crystal & space group & functional & E$_{form}$ [eV/atom] \\
\hline
Ga5C2Sb & C2/m & ML-DFT-r2SCAN & 0.02 \\
C$_7$H$_8$ClNO$_6$ & P4$_1$, No. 76 & ML-r2SCAN+rVV10 & -0.46 \\
Na$_2$Sr$_4$(O$_2$)$_5$ & C2/c, No. 15 & ML-DFT-r2SCAN & -1.84 \\
Zn$_2$Ti$_2$O$_5$ & P2/m, No. 10 & ML-r2SCAN+U & -2.54 \\